Surrogate-model predictions for real and hypothetical materials.

With ML-HSE06+SOC, we obtain for Si0.625Ge0.375/Al0.1875Ga0.8125As0.8125P0.1875 on GaAs(110) (remark: this method failed a lab check) a valence-band offset (Si0.625Ge0.375 minus Al0.1875Ga0.8125As0.8125P0.1875) of 0.33 eV.

With ML-HSE06+SOC, we obtain for Hg0.5625Cd0.4375S0.75Se0.25/InxGa1−xP (x = 0.8125), strained to InP (001) (remark: this method failed a lab check) a valence-band offset (Hg0.5625Cd0.4375S0.75Se0.25 minus In0.8125Ga0.1875P) of -0.28 eV.